Rough figures, taken from calculations and perturbed at random.

For a system consisting of a Zr–H defect pair (Zr_Si–H_i) in alpha-quartz SiO2 (P3_221), the approximate HSE06 binding energy for neutral pair from neutral constituents (positive = bound) is 0.5 eV.
[approximate HSE06] The binding energy for neutral pair from neutral constituents (positive = bound) for Nb on Ti's site next to interstitial H in tetragonal SrTiO3 (I4/mcm) (remark: sensitive to the host's soft mode; the perfect host can distort, which the reference lacks) is about -0.02 eV.
What does approximate HSE06 give for the Em (3D) of migration of the Cl_Se–Vac_Se pair in ZnSe (+3 charge state) (remark: The guest and the vacancy have formal charges of one sign, so they may repel, and be kept together only by the definition)? about 1.25 eV.
For VFeSb(110) (F-43m)/Ca3SnO(110) (Pm-3m), the barrier height for electrons going from the substrate to the film at the approximate r2SCAN+rVV10 with HSE06 band edges level of theory is -0.37 eV.
Q: What is the approximate r2SCAN (VASP, relaxed, spin orbit: False) electron barrier height shift for an amorphous Zr0.50Si0.50 contact on Si (sample 2) with Sn in place of the Si atom at site 2 in the film (adjacent to 5 Zr and 1 Si)? A: about 0.1 eV.
The approximate HSE06 prediction for the Em (3D) of interstitial vanadium diffusion in bixbyite In2O3 (+3 charge state, unpaired electrons: 2) is about 1.61 eV.
Going by approximate HSE06, the (2-/1-) charge transition level below the CBM for C on N's site next to C on N's site in Si2N2O (Cmc21) should be 2.9 eV.
Going by approximate HSE06 + SOC, the segregation energy with respect to a bulk site for substitutional In on Ge site 3 of plane 4, with 3 Ge and 1 Si nearest neighbors, in sample 3 of an amorphous Ti0.50(Si,Ge)0.50 contact to Si0.5Ge0.5 should be -0.19 eV.
Our approximate HSE06 + SOC estimate of the electron barrier height shift for substitutional B on Si site 1 (2 Ge and 2 Si neighbors) in layer 1 of the a-Ti0.33(Si,Ge)0.67/Si0.5Ge0.5 interface (sample 2) is 0.22 eV.
This section concerns sulfur replacing germanium or silicon at the interface of Si0.5Ge0.5 grown on (001)-oriented germanium (areal density 1.55 × 10¹⁴ cm⁻²) (remark: the alloy is an ordered stand-in), whose dopant energy at the interface relative to that in bulk Si0.5Ge0.5 in approximate r2SCAN is about 0.05 eV.
In the approximate r2SCAN description of a-Al2O3 covered by crystalline W3Lu (remark: a learned potential made the glass), the unrelaxed work of adhesion is 3.6 J/m^2.
For reference, the approximate r2SCAN+rVV10 with HSE06 band edges p-type barrier height for Sn(100) (I4_1/amd) on MgAs4(101) (P4_12_12) (remark: this method failed a lab check: a barrier's change between two metals on one substrate) is about 1.3 eV.
